Machine-learning estimates for materials that may not exist (not simulated directly):

compound & space group & system & method & remark & result \\
\hline
La2NbO5 (lanthanum niobium oxide) & C2/m & (11-1) surface, from the bulk band edges & ML-r2SCAN & - & ionisation energy 3.39 eV \\
SrAl3Ru4O16 (strontium aluminum ruthenium oxide) & P2 & - & ML-r2SCAN & - & G-modulus 100 GPa \\
Ti4AlGe7 & I-4m2 & (116) surface & ML-r2SCAN & - & work function 4.40 eV \\
Ni2AlH2 & I4/mmm & (105) surface & ML-r2SCAN & - & work function 4.66 eV \\
Si2Ge9SbPd2Au & P4/nmm & - & ML-HSE06 & - & predicted band gap 0.00 eV \\
HfPd3 on Si(110), with segregated Sn & - & - & ML-r²SCAN with HSE06 band edges & this method failed a lab check & n-type Schottky barrier 0.53 eV \\
GaSe(0001) [P63/mmc]/InN(10-10) & - & - & ML-r²SCAN+rVV10 with HSE06 band edges & - & valence band offset (film relative to the substrate) 0.04 eV \\
ZnLi2GeTe4 & I-42m & - & ML-r2SCAN & - & high-frequency dielectric constant ε_∞ (r2SCAN) 7.58 \\
KTl2CrF6 (potassium thallium chromium fluoride) & Fm-3m & - & ML-r²SCAN+U & - & electron band mass 0.73 m0 \\
GdMoN3 (gadolinium molybdenum nitride) & C2/c & (110) surface & ML-r2SCAN & - & surface energy γ 1.10 J/m² \\
a-Si0.7Ta0.27B0.03O1.622N0.332 & - & - & ML-r²SCAN+rVV10 & a learned potential made the glass & ΔE_f -2.57 eV/atom \\
Pu-Mn compound PuMn2 & I41/amd & (001) surface & ML-r2SCAN & - & work function 3.16 eV \\